Rough figures, taken from calculations and perturbed at random

Substitutional La on the Hf sublattice next to La replacing a Hf atom in polar orthorhombic HfO2 was studied in approximate HSE06, where its charge-neutral pair binding energy equals -0.11 eV.